* La4GdO7(10-11) slab (R-3m, #166): ML-DFT (r2SCAN) surface energy 0.80 J/m²
* Ta6IrRh4(11-20) slab (R3m, #160): ML-DFT (r2SCAN) surface energy 2.56 J/m²